Estimates for ideal, clean interfaces

At the ML-estimated r²SCAN+rVV10 level, a film of cubic NbRh3(100) on hexagonal ZnO(11-20) (remark: this method failed a lab check: work of separation) shows a work of separation of 3.23 J/m^2.

At the ML-estimated r²SCAN+rVV10 level, a film of rhombohedral Bi3Se4(0001) on rhombohedral Ga2O3(0001) (remark: this method failed a lab check: work of separation) shows a work of separation of 0.37 J/m^2.

At the ML-estimated r²SCAN+rVV10 level, a film of cubic Au(100) on cubic TiPtSn(100) (remark: this method failed a lab check: work of separation) shows a work of separation of 2.58 J/m^2.

At the ML-estimated r²SCAN+rVV10 level, a film of tetragonal ZnF2(100) on cubic CdSe(100) shows a work of separation of 0.37 J/m^2.

At the ML-estimated r²SCAN+rVV10 level, a film of cubic NdPt2(110) on tetragonal V5Si3(100) shows a work of separation of 4.02 J/m^2.

At the ML-estimated r²SCAN+rVV10 level, a film of cubic HfRu(110) on tetragonal AlGaAs2(001) [zincblende (100)] (remark: this method failed a lab check: work of separation) shows a work of separation of 2.22 J/m^2.

According to ML-estimated r²SCAN+rVV10, a film of cubic BaMoO3(100) on cubic TbTe(100) has a work of separation of 1.45 J/m^2.

According to ML-estimated r²SCAN+rVV10, R-3m Ba3As2O8(01-12) on P4/nmm CaHCl(001) has a work of separation of 0.45 J/m^2.

According to ML-estimated r²SCAN+rVV10, F-43m ZnSe(110) on R3c BiFeO3(11-20) has a work of separation of 1.14 J/m^2.

According to ML-estimated r²SCAN+rVV10, a film of monoclinic HfZrO4(001) [ferroelectric hafnia (100)] on tetragonal K2PdCl4(001) has a work of separation of 0.24 J/m^2.

According to ML-estimated r²SCAN+rVV10, P6/mmm LaCu2(0001) on R-3m Sb(0001) has a work of separation of 1.62 J/m^2.

At the ML-estimated r²SCAN+rVV10 level, a film of cubic LaMg2(111) on tetragonal CuAlSe2(101) (remark: this method failed a lab check: work of separation) shows a work of separation of 1.61 J/m^2.

At the ML-estimated r²SCAN+rVV10 level, P21/m TaSe3(001) on Ia-3d Y3Al5O12(110) (remark: this method failed a lab check: work of separation) shows a work of separation of 0.77 J/m^2.

According to ML-estimated r²SCAN+rVV10, a film of orthorhombic Ir2Si(001) on rhombohedral InF3(01-12) (remark: this method failed a lab check: work of separation) has a work of separation of 0.91 J/m^2.

According to ML-estimated r²SCAN+rVV10, Pt(111)/Li2O(110) (remark: this method failed a lab check: a work of adhesion's change between two substrates) has a work of separation of 1.39 J/m^2.

At the ML-estimated r²SCAN+rVV10 level, a film of orthorhombic V3B4(110) on cubic LaSb(100) shows a work of separation of 1.84 J/m^2.

At the ML-estimated r²SCAN+rVV10 level, a film of tetragonal Sn(110) on cubic Nb3Au(110) shows a work of separation of 3.11 J/m^2.

At the ML-estimated r²SCAN+rVV10 level, a film of cubic MgSe(100) on cubic NaI(100) shows a work of separation of 0.25 J/m^2.

According to ML-estimated r²SCAN+rVV10, a film of orthorhombic MgSiN2(010) on rhombohedral GaF3(01-12) has a work of separation of 2.02 J/m^2.

At the ML-estimated r²SCAN+rVV10 level, a film of cubic K(111) on rhombohedral PdCoO2(0001) shows a work of separation of 2.87 J/m^2.

At the ML-estimated r²SCAN+rVV10 level, I4/mcm CoSn2(101) on I4/mmm Ba2ZnN2(001) (remark: this method failed a lab check: work of separation) shows a work of separation of 0.99 J/m^2.

At the ML-estimated r²SCAN+rVV10 level, a film of hexagonal Zn(0001) on monoclinic Pt6Si5(001) shows a work of separation of 2.44 J/m^2.

According to ML-estimated r²SCAN+rVV10, I-43d Sc4C3(100) on P42/nmc HfO2(001) has a work of separation of 1.99 J/m^2.

At the ML-estimated r²SCAN+rVV10 level, Cmcm VB(010) on Fm-3m HfN(100) shows a work of separation of 2.97 J/m^2.